Machine-learning estimates for materials that may not exist (not simulated directly).

Formula; Theory; Remark; Valence band lineup (Zn0.9375Mg0.0625S0.25Se0.625Te0.125 measured from In0.4375Al0.3125Ga0.25P) [eV]
Zn0.9375Mg0.0625S0.25Se0.625Te0.125/In0.4375Al0.3125Ga0.25P (substrate: GaAs(001)); ML-HSE06 with spin–orbit coupling; this method failed a lab check; -0.14